ML-r2SCAN+rVV10 with HSE06 band edges predicts that monolayer ZrSe2 on RuO2(110) (remark: this method failed a lab check) has an electron Schottky barrier of 0.57 eV.
ML-r²SCAN predicts that ZrAl2 in I41/amd has a formation energy from the elements of -0.56 eV per atom.
ML-HSE predicts that monoclinic Ag2NbO6P in C2/m has a high-frequency dielectric constant of 3.90.
ML-r²SCAN gives the (0 0 1) surface of tetragonal CoMn2 in I4/mmm a work function Φ of 3.64 eV.
ML-r2SCAN+rVV10 predicts that monolayer WSSe (S side down) on TiN(100) has an ideal work of separation (unrelaxed) of 0.69 J m-2.
ML-r2SCAN+rVV10 gives amorphous Si-Al-O-N (cation ratio Si:Al = 89:11, N/(N+O) = 0.42) (remark: a learned potential made the glass) a Young's modulus of elasticity of 150 GPa.
ML-r²SCAN gives the (20-21) surface of hexagonal Sn5CuLiC in P-6m2 a γ_surf of 0.51 J m-2.
ML-r2SCAN with HSE06 band edges predicts that Ca5Ge3 on GaN(0001) (remark: this method failed a lab check) has an electron Schottky barrier of 0.78 eV.
ML-r2SCAN+rVV10 gives tetragonal TlAlF4(001) deposited on cubic SrTe(100) (remark: this method failed a lab check) an ideal work of separation (W_sep) of 0.26 J m-2.
ML-r²SCAN predicts that monoclinic Y4Ti3 in C2/m has a Drude plasma energy ħΩ_p of 1.62 eV.
ML-r²SCAN predicts that orthorhombic Pd12Nb3Ti4ZrHf3 in Pmmn has a Drude plasma energy ħΩ_p of 3.39 eV.
an ML model of a learned potential predicts that amorphous Ga–Ge–As–Te–Se (17 at.% Ga, 23 at.% Ge, 32 at.% As, 18 at.% Te and 10 at.% Se) has a density ρ of 4.98 g/cc.
ML-r²SCAN gives Ag2NiSnS4 in P-1 (remark: without LO-TO splitting) an ω_max(Γ) of 330 1/cm.
ML-r²SCAN gives a-HfO2 with a CdW metal gate (remark: a learned potential made the glass; this method failed a lab check) a WF_eff of 3.81 eV.
ML-r²SCAN predicts that orthorhombic Pb2Te3O8 in Cmcm has an average linear thermal expansion coefficient at room temperature of 14.0 ppm/°C.
ML-r2SCAN+U+rVV10 predicts that CaMnHgPbBr5Cl5 in C2/c has a conduction-band effective mass of 0.81 m_0.
ML-r2SCAN+rVV10 with HSE06 band edges gives Se_Ga in tetragonal GaAgSe2 in I-42d (remark: further charges may be stable) a donor level (+/0) above Ev of 0.49 eV.
ML-r2SCAN+rVV10 predicts that monoclinic Ca3GeI2 in C2/m has a hole eff. mass of 2.04 m_0.
ML-HSE predicts that Mn_Sn in triclinic SnAu2K2S4 in P-1 (remark: further charges may be stable) has an acceptor level (0/−) above Ev of 0.87 eV.
ML-RPBE predicts that the (210) surface of Y2Hf2O7 in Fd-3m has a RPBE adsorption energy of H of -0.70 eV.
ML-HSE06+SOC predicts that the junction between InP0.5625As0.4375 and AlP, pseudomorphic on InAs(001) (remark: this method failed a lab check) has a conduction band offset ΔEc (positive if lower in the first layer) of 0.23 eV.
ML-r2SCAN+rVV10 with HSE06 band edges predicts that Im-3m Cr(100) on C2/c SrAl4O7(100) (remark: this method failed a lab check) has an electron Schottky barrier of 0.99 eV.
ML-HSE06+SOC predicts that the junction between In0.1875Ga0.8125As0.5625P0.4375 and AlP0.75As0.25, pseudomorphic on GaAs(001) (remark: this method failed a lab check) has a conduction band offset ΔEc (positive if lower in the first layer) of -0.29 eV.
ML-r2SCAN with HSE06's shift predicts that amorphous In51Ti23Te23Si3 oxide (remark: a learned potential made the glass; this method failed a lab check) has an estimated Tauc gap of 3.63 eV.